## orthorhombic ThK4C3Se4N4 [Pnma, No. 62], V_C defect
ML-DD-RSH-CAM results
remark: further charges may be stable
acceptor ionization energy (1-/0): 3.6 eV

## amorphous (Ta2O5)0.281(HfO2)0.46(Al2O3)0.158(ZrO2)0.101
ML-r2SCAN with HSE06's shift results
remark: a learned potential made the glass; this method failed a lab check
predicted optical band gap E_g from the Tauc plot: 4.9 eV

## bcc Na(100)/tetragonal AgAlSe2(101) contact
ML-r2SCAN+rVV10 with HSE06 band edges results
remark: this method failed a lab check
E_c − E_F at the interface: 0.3 eV

## amorphous Zr16As16Te33Se35 (at.%)
ML-r2SCAN+rVV10 results
remark: a learned potential made the glass
ρ: 5.1 g/cm3

## triclinic CdZn3Se3S [P-1, No. 2], neutral V_Cd defect, cadmium-rich environment
ML-r2SCAN+rVV10 results
defect formation energy: 3.6 eV

## VPt deposited on GaAs(110)
ML-r2SCAN with HSE06 band edges results
remark: this method failed a lab check
E_c − E_F at the interface: 0.6 eV

## Mo alloyed with Tc (T = 450 K)
ML-r2SCAN results
segregation free energy at grain boundaries (ΔF_seg): -0.4 eV

## monoclinic Ge2H9AgN2O2 [P2_1/c, No. 14]
ML-r2SCAN+rVV10 results
hole effective mass m_p*: 1.8 m_0

## trigonal MgHfP2O8 [P-3m1, No. 164]
ML-r2SCAN results
hole effective mass m_p*: 2.8 m_0

## rhombohedral RbLuO2(10-14)/trigonal BaMg2Bi2(0001) interface
ML-r2SCAN+rVV10 with HSE06 band edges results
valence band discontinuity ΔE_v (positive if higher in RbLuO2): -3.4 eV

## Cu3O2(SeO4) [Cmcm], (151) surface, from the bulk band edges
ML-r2SCAN+U results
VBM depth below vacuum: 6.8 eV

## triclinic Na9BTeBr3Cl7 [P-1, No. 2]
ML-r2SCAN results
K_0: 18 GPa